## Co(0001)/baddeleyite-structured HfO2(111) stack
ML-r2SCAN+rVV10 with HSE06 band edges results
n-SBH: 1.90 eV